Learned estimates of DFT results for materials that may not exist (not calculations).

We ran ML-r2SCAN meta-GGA on the neutral v(N) defect in Ta3Pt2N (space group P4_132) (N-rich limit) and found that its defect formation energy is 3.5 eV. We ran ML-r2SCAN meta-GGA on the HfN/a-Al2O3 interface (remark: a learned potential made the glass) and found that its work of separation with slabs frozen at the interface geometry is 1.5 J/m². When the Te(In) defect in InGaTe3 (space group Cmc2_1) (growth conditions giving the lowest defect formation energy) is calculated with ML-r²SCAN+rVV10 with HSE06 band edges (remark: further charges may be stable), the defect formation enthalpy with the Fermi energy at midgap is 1.1 eV. We ran ML-r2SCAN meta-GGA on InPbPO6 (space group P312) and found that its ion-clamped dielectric constant (r²SCAN) is 4.8. We ran ML-r²SCAN+rVV10 with HSE06 band edges on cubic Cu3NbS4(110) on a monoclinic LaNbO4(010) substrate and found that its hole barrier from Cu3NbS4 into LaNbO4 is 2.8 eV. When Ti3Ni4Ga (space group P2/m) is calculated with ML-r2SCAN meta-GGA, the estimated electronic band gap is 0.0 eV. When ScZr3N (space group Pm-3m) is calculated with ML-r2SCAN meta-GGA, the bulk elastic modulus is 124 GPa. When SiTa2V7S18 (space group P-3m1) is calculated with ML-HSE06 hybrid DFT, the estimated electronic band gap is 0.1 eV. When a (102)-oriented Cs10MoAs14O3SI2 surface (space group P1) is calculated with ML-r²SCAN+rVV10, the γ_surf is 0.2 J/m². When a-Si0.74Al0.26O0.821N0.699 is calculated with ML-r²SCAN+rVV10 (remark: a learned potential made the glass), the mass density (ρ) is 2.8 g/cm³. We ran ML-r²SCAN+rVV10 with HSE06 band edges on the α-Tl(0001)/scheelite ZrGeO4(112) interface (remark: this method failed a lab check) and found that its electron injection barrier is 2.3 eV. When a dilute U solute in Zr (space group P6/mmm) is calculated with ML-r2SCAN meta-GGA, the heat of solution with respect to the pure elemental solute is 0.6 eV.